However they are worded, all statements below give machine-learned estimates of the named method's results, not calculations or measurements. Some random noise has been added.

This section concerns the Au(111)/TiSi2(010) (C49 structure) interface with an amount of P equivalent to 0.89 ML (remark: not checked against measurements), whose relaxed separation energy per unit area in estimated r2SCAN is 0.5 J/m2.
The estimated r2SCAN data give the work of separation after relaxation for Al(001)/Al-ended AlB2(0001) (aluminium diboride structure) with 3.2e14 atoms/cm² of B between film and substrate (remark: not checked against measurements) as 1.94 J/m².
Within estimated r2SCAN, the relaxed work of separation for Tl(0001) bonded to Pd2Si(0001) (Fe2P structure) with O at a dose of 9.0e14 cm^-2 in between (remark: not checked against measurements) comes to 0.9 J/m2.
Applied to the Sn(100)/MoB2(10-14) (rhombohedral MoB2 structure) junction incorporating F at a coverage of 0.80 ML (remark: not checked against measurements), estimated r2SCAN gives the relaxed separation work as 0.27 J/m2.
The value we adopt for the estimated r2SCAN+rVV10 relaxed adhesion energy (work per area to split the interface, minimized over which surface keeps the impurity) of B-ended aluminium diboride-type HfB2(0001) coated with Al3Sc(111), with 3.6 atoms of N per square nanometre at the boundary (remark: this method has passed no lab check, and failed one on pairs that react) is 3.23 J/m2.
Note on the Pb(111)/Zr-ended Zr2SnC(0001) (211 MAX structure) junction incorporating 7.3 atoms of C per square nanometre (remark: not checked against measurements): separation energy per unit area (after relaxation, impurity kept on the side that minimizes the energy) with estimated r2SCAN is 1.2 J/m2.
In this work, the interfacial work of separation (both surfaces relaxed, impurity retained by the one that binds it more strongly) for the Ru(0001)/Fe2P-type Pd2Si(11-21) junction incorporating B at 0.12 monolayer coverage (remark: not checked against measurements) at the estimated r2SCAN level is 3.57 J/m2.
Note on W(110)/anti-CdI2-type Nb2C(0001) with a sheet density of 5.9e14 N atoms per cm² between film and substrate (remark: not checked against measurements): interfacial work of separation with estimated r2SCAN is 3.99 J/m².
Applied to the Ru(0001)/Zr-ended CaZrO3(010) (orthorhombic perovskite structure) interface with 0.73 ML of Cl (remark: this method failed a lab check: a work of adhesion's change between two substrates), estimated r2SCAN+rVV10 gives the separation energy per unit area (after relaxation, impurity kept on the side that minimizes the energy) as about 0.9 J/m².
For reference, the estimated r2SCAN relaxed work of separation for Mo(110) deposited over 1/4 ML of S on Co2Si-type Ni2Si(100) (remark: not checked against measurements) is 1.65 J/m2.
Entry for the interface between Au(111) and MnP-type NiGe(011) containing 8.4e14 atoms/cm² of S (remark: this method has passed no lab check, and failed one on pairs that react): estimated r2SCAN+rVV10 separation energy per unit area (after relaxation, impurity kept on the side that minimizes the energy) = 0.84 J/m2.
In the estimated r2SCAN+rVV10 description of the Rh(111)/rhombohedral perovskite-type LaAlO3(10-10) stack with C at 0.42 monolayer coverage between the layers (remark: this method failed a lab check: a work of adhesion's change between two substrates), the work of adhesion (energy per area to part the interface into relaxed surfaces, leaving the impurity where the energy is lower) is 1.37 J/m2.
Our estimated r2SCAN estimate of the relaxed separation energy per unit area for an overlayer of Sr(111) on Al-ended 211 MAX-type Ti2AlC(0001) with a sheet density of 1.2e15 P atoms per cm² at the buried interface (remark: not checked against measurements) is 1.3 J/m².
If estimated r2SCAN+rVV10 is used for MoC(10-10) (tungsten carbide structure) coated with Ba(110), with 1.1e15 B atoms per square centimetre at the boundary (remark: this method has passed no lab check, and failed one on pairs that react), the resulting work of separation (relaxed, with the impurity staying on whichever surface gives the lower energy) is 2.5 J/m².
The estimated r2SCAN value of the relaxed film-substrate work of separation for the Ni(001)/rock salt-type MgO(001) stack with 8.8 atoms of N per square nanometre between the layers (remark: not checked against measurements) is about 0.3 J/m².
In the case of Nb(110) on rock salt-type HfN(110) with 9.8 atoms/nm² of S trapped beneath the film (remark: not checked against measurements), the relaxed work of adhesion from estimated r2SCAN is 2.4 J/m².
